Estimates for ideal, clean interfaces

[ML-estimated r²SCAN+rVV10] Cu15Si4 (110)/Th (110) interface: ideal work of separation = 3.34 J/m²